# Neural-network predictions for real and hypothetical materials (not calculations)

BaSr2Cu2Si2 [R-3m] | ML-r2SCAN+rVV10 | imaginary part of the interband dielectric function at 0.75 eV 15.5
rhombohedral Pd4 Zn3 Zr1 [R-3m] | ML-DFT-r2SCAN | imaginary part of the interband dielectric function at 0.75 eV 38.6
orthorhombic La4 N1 Se3 [Cmmm] | ML-DFT-r2SCAN | imaginary part of the interband dielectric function at 0.75 eV 26.2
EuOs6 [Pm-3m] | ML-DFT-r2SCAN | imaginary part of the interband dielectric function at 0.75 eV 78
Y10Ge3Sb3 [P-62m] | ML-DFT-r2SCAN | imaginary part of the interband dielectric function at 0.75 eV 20.4
orthorhombic Au1 Pd3 Sn1 [Imma] | ML-DFT-r2SCAN | imaginary part of the interband dielectric function at 0.75 eV 39.8
tetragonal Ge1 Mg1 Ru1 [P4/nmm] | ML-DFT-r2SCAN | imaginary part of the interband dielectric function at 0.75 eV 9.8
Sr4Se3 [R-3m] | ML-r2SCAN+rVV10 | imaginary part of the interband dielectric function at 0.75 eV 6.9